Estimates for ideal, clean interfaces

Calculations on Im-3m V(111) on P6/mmm SrPd5(10-10) with surrogate r²SCAN+rVV10 yield a work of separation of 5 J/m^2.
With surrogate r²SCAN+rVV10, we obtain for Pnma GeS(001) on P63/mmc BN(0001) a work of separation of 0.2 J/m^2.
With surrogate r²SCAN+rVV10, we obtain for P-3m1 TiSe2(0001) on Fd-3m Ag2MoO4(110) (remark: this method failed a lab check: work of separation) a work of separation of 0.5 J/m^2.
Calculations on Pm-3m NbIr3(100) on F-43m ZnSe(110) with surrogate r²SCAN+rVV10 (remark: this method failed a lab check: work of separation) yield a work of separation of 2.22 J/m^2.
Calculations on P-3m1 SrMg2N2(0001) with a Cmcm CaAg(111) overlayer with surrogate r²SCAN+rVV10 (remark: this method failed a lab check: work of separation) yield a work of separation of 0.98 J/m^2.
Calculations on I-4 ZnGa2Se4(001) with a Pm-3m YPt3(100) overlayer with surrogate r²SCAN+rVV10 (remark: this method failed a lab check: work of separation) yield a work of separation of 2.06 J/m^2.
With surrogate r²SCAN+rVV10, we obtain for R-3m KHoS2(0001) with a Pnnm NiSb2(010) overlayer (remark: this method failed a lab check: work of separation) a work of separation of 0.28 J/m^2.
With surrogate r²SCAN+rVV10, we obtain for Pm-3m ScRh3(100) with a Pbam Ti9Se2(010) overlayer a work of separation of 4.01 J/m^2.
Calculations on Cmcm NiB(010) on I-4 Cu2ZnSnSe4(100) with surrogate r²SCAN+rVV10 (remark: this method failed a lab check: work of separation) yield a work of separation of 1.16 J/m^2.
Calculations on P42/mnm MgF2(110) on Fm-3m PbF2(110) with surrogate r²SCAN+rVV10 yield a work of separation of 0.52 J/m^2.
Calculations on Fm-3m CaSe(100) with an I4/mcm W5Si3(100) overlayer with surrogate r²SCAN+rVV10 (remark: this method failed a lab check: work of separation) yield a work of separation of 1.23 J/m^2.
Calculations on Fm-3m Pd(111) with a Pm-3m Ti3AlN(111) overlayer with surrogate r²SCAN+rVV10 yield a work of separation of 5.31 J/m^2.
Calculations on P63/mmc MnSb(10-10) on Pnma LaLuO3(100) with surrogate r²SCAN+rVV10 (remark: this method failed a lab check: work of separation) yield a work of separation of 1.23 J/m^2.
With surrogate r²SCAN+rVV10, we obtain for P6/mmm YGa2(10-11) with a P63/m Nb3S4(10-10) overlayer a work of separation of 1.53 J/m^2.
With surrogate r²SCAN+rVV10, we obtain for I4/m Ba2CaWO6(112) with a P63/mmc Zr(10-11) overlayer (remark: this method failed a lab check: work of separation) a work of separation of 2.55 J/m^2.
Calculations on Cmcm ZrGe2(010) with a Fm-3m Co2MnSn(100) overlayer with surrogate r²SCAN+rVV10 yield a work of separation of 3.77 J/m^2.
Calculations on F-43m AlP(110) with an I-42d CuAlS2(110) overlayer with surrogate r²SCAN+rVV10 yield a work of separation of 1.78 J/m^2.
Calculations on P6/mmm LaCu2(0001) with a Pm-3m ZrRh3(111) overlayer with surrogate r²SCAN+rVV10 yield a work of separation of 3.45 J/m^2.
With surrogate r²SCAN+rVV10, we obtain for Pnma BiCuS2(001) with a Cmcm HfSi2(021) overlayer (remark: this method failed a lab check: work of separation) a work of separation of 1.13 J/m^2.
With surrogate r²SCAN+rVV10, we obtain for Pm-3m LaPd3(110) with a P63/mmc Pt2B(0001) overlayer a work of separation of 3.38 J/m^2.
With surrogate r²SCAN+rVV10, we obtain for Fm-3m Co2MnGe(110) with a Cmcm YGe(010) overlayer a work of separation of 2.87 J/m^2.
Calculations on P42/nmc HfO2(001) with a P6/mmm NdGa2(0001) overlayer with surrogate r²SCAN+rVV10 (remark: this method failed a lab check: work of separation) yield a work of separation of 1.81 J/m^2.
With surrogate r²SCAN+rVV10, we obtain for I4/mmm Pr2O2Te(101) with a Fm-3m CaO(100) overlayer a work of separation of 0.7 J/m^2.
With surrogate r²SCAN+rVV10, we obtain for C2/m TaSb2(001) with a C2/m Ta2Te3(20-1) overlayer a work of separation of 1.21 J/m^2.